According to ML-DFT-r2SCAN, the trigonal intermetallic Zr₄Sc₆NbRu₂(011̄1) surface [P3̄m1, No. 164] has a surface energy per unit area of 1.5 J/m². According to ML-DFT-r2SCAN, the triclinic K₃Lu₂Sb₉Mo₆O₃₆(001) surface [P1̄, No. 2] has a surface energy per unit area of 0.2 J/m². According to ML-r2SCAN+rVV10, the monoclinic Si₂Ni₂Te₄Se(112) surface [C2/m, No. 12] has a surface energy per unit area of 0.3 J/m². At the ML-DFT-r2SCAN level, the tetragonal lanthanum yttrium iron silicide LaYFe₂Si₂(101) surface [P4/nmm, No. 129] shows a surface energy per unit area of 1.4 J/m².